Rough figures, taken from calculations and perturbed at random

{"formula": "hexagonal GaN", "case": "B_Ga-F_i complex", "xc": "approximate HSE06", "remark": "B_Ga–F_i can rearrange into a lower defect; F_i can rearrange into a lower defect", "defect-pair binding energy for B_Ga(0) + F_i(0) → B_Ga–F_i(0) [eV]": 1.45}
{"formula": "zircon-type HfSiO4", "case": "vacant O site beside P in place of one Si atom", "xc": "approximate HSE06", "-1/-3 level relative to the VBM [eV]": 5.4}
{"formula": "Si-I", "case": "Se on the Si sublattice with Sn occupying one Si site as its nearest neighbour", "xc": "approximate HSE06", "binding energy (positive if they attract) (Se_Si(+1) + Sn_Si(0) → Se_Si–Sn_Si(+1)) [eV]": 0.17}
{"formula": "bixbyite Y2O3", "case": "F substituting for O paired with a H interstitial", "xc": "approximate HSE06", "transition level above valence band (0/-1) [eV]": 5.67}